{"compound": "Ba5P3", "space_group": "P63/mcm, #193", "method": "ML-DFT (r2SCAN)", "ΔHf [eV per atom]": -1.18}
{"compound": "Cs2Cd2BiAlTe6", "space_group": "C2/c", "method": "ML-hybrid DFT (HSE06)", "ΔHf [eV per atom]": -0.73}
{"compound": "Zn6Cu6IrAu5", "space_group": "C2/m, #12", "method": "ML-DFT (r2SCAN)", "ΔHf [eV per atom]": -0.14}
{"compound": "ZnScRhO4", "space_group": "Cm", "method": "ML-DFT (r2SCAN)", "ΔHf [eV per atom]": -2.16}
{"compound": "U2AlInBiTe2", "space_group": "Pbam, #55", "method": "ML-r2SCAN+rVV10", "ΔHf [eV per atom]": -0.63}
{"compound": "Mg3Si2Ni4P4Rh4", "space_group": "Cmce, #64", "method": "ML-DFT (r2SCAN)", "ΔHf [eV per atom]": -0.72}
{"compound": "MgAlBO4", "space_group": "P21/m, #11", "method": "ML-DFT (r2SCAN)", "ΔHf [eV per atom]": -2.96}
{"compound": "NaCd8BTe8S2", "space_group": "I4/mcm, #140", "method": "ML-r2SCANh", "ΔHf [eV per atom]": -0.54}